formula  symmetry  functional  coefficient α of the linear-in-k spin splitting in the conduction band [eV Å]
BeSnSiO$_5$  P2$_1$/m  ML-r2SCAN+SOC  0.0000